Estimated by a model fitted to DFT

{"formula": "C2/m NbSb2(10-1) on I4/mmm NbGa3(101)", "xc": "surrogate r²SCAN+rVV10", "work of separation [J/m²]": 2.46}